Estimated by a model fitted to DFT

compound & functional & work of separation (WoS) [J/m^2] \\
\hline
Pm-3n W(110) on P-3m1 PtTe2(0001) & ML-r²SCAN+rVV10 & 2.24 \\